Machine-learning estimates, not calculations

Formula  Functional  Remark  Separation work [J m-2]
cubic YMg(111) grown on cubic LaPt2(111)  surrogate r2SCAN+rVV10  -  3.19
orthorhombic Sr2PdO3(001) grown on rhombohedral NaHoS2(0001)  surrogate r2SCAN+rVV10  -  0.81
Pm-3m ZrRh3(110) on C2/m Pt3Si(11-1)  surrogate r2SCAN+rVV10  -  4.01
tetragonal AgIn5Se8(001) grown on tetragonal Pb2ZrTiO6(110) [perovskite (100)]  surrogate r2SCAN+rVV10  -  0.68
cubic ZrRu(110) grown on hexagonal ZnO(11-20)  surrogate r2SCAN+rVV10  this method failed a lab check: work of separation  2.83
tetragonal TiAl(101) grown on tetragonal CuAu(001)  surrogate r2SCAN+rVV10  -  3.57
I4/mmm Bi2O2Se(103) on I-42d CuInS2(110)  surrogate r2SCAN+rVV10  -  0.63
orthorhombic SrIn2O4(101) grown on hexagonal CdS(11-20)  surrogate r2SCAN+rVV10  -  0.58
cubic LiGa(110) grown on cubic Mo(110)  surrogate r2SCAN+rVV10  -  3.42
cubic LiZn(110) grown on hexagonal AgAlO2(10-10)  surrogate r2SCAN+rVV10  this method failed a lab check: work of separation  1.75
P63/mmc Nb4AlC3(0001) on Fm-3m Li2O(111)  surrogate r2SCAN+rVV10  this method failed a lab check: work of separation  1.84
cubic Ag(111) grown on tetragonal KAlF4(001)  surrogate r2SCAN+rVV10  this method failed a lab check: work of separation  0.17
Fm-3m Pd(111) on P42/mnm ZnF2(101)  surrogate r2SCAN+rVV10  this method failed a lab check: work of separation  0.84
cubic LaH2(110) grown on hexagonal Pt2Ge(10-10)  surrogate r2SCAN+rVV10  -  2.54
cubic Mo3Ga(100) grown on orthorhombic Ti2Se(100)  surrogate r2SCAN+rVV10  -  3.64
hexagonal LaZn5(10-10) grown on hexagonal Be(10-11)  surrogate r2SCAN+rVV10  -  2.43